The numbers that follow are not calculations or measurements: all are machine-learned estimates of what the specified method would give. Some random noise has been added.

Next is a defect pair of a substitutional Zn impurity at the Sc site and the Zn interstitial in cubic Sc₂O₃, where ML-hybrid DFT (HSE06) puts the binding energy (positive if they attract) (between neutral defects) at about 5.7 eV.
ML-hybrid DFT (HSE06) puts the binding energy of the complex (energy released on pairing) for neutral pair from neutral constituents for P on O's site next to interstitial Nb in theta-Al2O3 (C2/m) at about 5.0 eV.
Applied to a Nb-on-Si substitution complexed with a P-on-N substitution in β-Si$_{3}$N$_{4}$, ML-hybrid DFT (HSE06) gives the association energy (neutral pair from neutral constituents, energy cost of separating the pair) as 0.1 eV.
Going by ML-hybrid DFT (HSE06), the E$_{b}$ for neutral defects (energy released on pairing) for the Bi$_{C}$–Cl$_{C}$ complex in 4H-SiC (P6$_{3}$mc, #186) should be 0.13 eV.
The value we adopt for the ML-hybrid DFT (HSE06) binding energy (positive if they attract) (between neutral defects) of a defect pair of Br at the O position and Ti at the Be position (Br_O–Ti_Be) in bromellite (beryllia) is -1.3 eV.
The short answer is that the ML-hybrid DFT (HSE06) E_bind (neutral pair from neutral constituents, energy released on pairing) for Ba on Ga's site next to O on N's site in wurtzite GaN (P63mc) is 3.7 eV.
The ML-hybrid DFT (HSE06) number for the pair binding energy (neutral charge states, negative if unbound) of the Mo vacancy as a nearest neighbour of the V_Mo defect in MoSe₂ monolayer is about 1.1 eV.
The table lists the ML-hybrid DFT (HSE06) binding energy (positive if they attract) (between neutral defects) for Sb on O's site next to Zr on Al's site in theta-Al2O3 (C2/m) as 2.7 eV.
Evaluating the neutral-pair binding energy for the nearest-neighbour configuration of an added S atom on top of the layer and one Al atom adsorbed on the sheet in MoS₂ monolayer with ML-hybrid DFT (HSE06) gives 2.5 eV.
For the Hf-on-Mo substitution paired with an added H atom on top of the layer at nearest-neighbour distance in MoSe₂ monolayer, the ML-hybrid DFT (HSE06) binding energy (drop in energy from two distant neutral defects to one neutral pair) is 2.1 eV.
When B_i-Si_O in bixbyite indium oxide (#206) is treated with ML-hybrid DFT (HSE06), the Eb (neutral defects, energy cost of separating the pair) is about 0.5 eV.
